crystal, symmetry, method, effective electron mass in the c direction [m₀]
fluorapatite (Ca5(PO4)3F), -, ML-DFT-r2SCAN, 0.5
Ge5H4ClN3O2, Pnma, ML-r2SCAN+rVV10, 1.5